Calculated results with some random noise added

A nearest-neighbor pair of interstitial H and Al on the Si site in 3C-SiC (F-43m) was studied in approximate HSE06, where its Fermi-level-dependent binding energy at mid-gap equals 1.27 eV.
The B_Si-Si_i complex in diamond cubic Si (Fd-3m) was studied in approximate HSE06, where its pair binding energy (B_Si(-1) + Si_i(0) → B_Si–Si_i(-1)) equals 0.61 eV.
A single Sc atom replacing Hf paired with substitutional Ba on the Hf site at nearest-neighbour distance in monoclinic HfO2 was studied in approximate HSE06, where its binding energy (positive if they attract) (Ba_Hf(-2) + Sc_Hf(-1) → Ba_Hf–Sc_Hf(-3)) equals 0.05 eV.
Within approximate HSE06, Ca in place of one Al atom paired with a vacancy on the Al site in w-AlN (remark: Ca_Al–v_Al can rearrange into a lower defect; v_Al can rearrange into a lower defect) is found to have a binding energy for Ca_Al(-1) + v_Al(-1) → Ca_Al–v_Al(-2) of 0.07 eV.
Within approximate HSE06, substitutional B on the Si sublattice paired with a Li interstitial in α-quartz SiO2 (remark: the host may rearrange around B_Si–Li_i(-2); some electrons of B_Si–Li_i(-2) may be the host's own; B_Si–Li_i(-2) may not be converged; the host may rearrange around Li_i(-1)) is found to have a pair binding energy for a Fermi level at the conduction band's bottom of -0.26 eV.
A complex of As at a N site and substitutional C on the N sublattice in wurtzite GaN was studied in approximate HSE06, where its binding energy (positive if they attract) (As_N(0) + C_N(-1) → As_N–C_N(-1)) equals -0.27 eV.
A complex of calcium at a gallium site and an indium atom occupying a gallium site in β-Ga2O3 was studied in approximate HSE06, where its binding energy for Ca_Ga(-1) + In_Ga(0) → Ca_Ga–In_Ga(-1) equals 0.02 eV.